Estimates, from a fitted model

Columns: ML-estimated band gap E_g [eV]; ML-estimated Debye temperature [K]; ML-estimated bulk modulus B [GPa]; ML-estimated energy of formation [eV/atom]; ML-estimated atomic volume [Å³]
Li₂V₄O₁₁ is 2.02 441 57 -2.4 11.66
Mo₀.₂W₀.₈O₃ is 2.64 377 94 -2.1 13.86
CaZnSeO is 3.46 315 70 -2.0 18.87
NaLaPr₂Ti₂O₉ is 3.72 470 137 -3.5 12.84
Tl2Mo3Se3O16 is 2.95 249 33.7 -1.4 15.45
V₁.₃P₀.₇Cu₃O₈ is 2.06 403 66 -1.7 11.78
K₃Sm(SbS₄)₂ is 2.08 193 20.1 -1.1 28.5
RbNb2VS10 is 1.13 229 24.6 -0.9 22.9